Machine-learning estimates, not calculations

ML-estimated r2SCAN+rVV10 run on Ni2Si(101)/Li2PdO2(011) (remark: this method failed a lab check: work of separation) finished: W_sep = 1.1 J/m²
ML-estimated r2SCAN+rVV10 run on Ge(100)/SrNiF6(11-20) finished: W_sep = 2.3 J/m²
ML-estimated r2SCAN+rVV10 run on Pd2B(101)/Nb3Pt(110) finished: W_sep = 4.2 J/m²
ML-estimated r2SCAN+rVV10 run on TaN(10-11) [P-6m2]/Ti(0001) finished: W_sep = 4.5 J/m²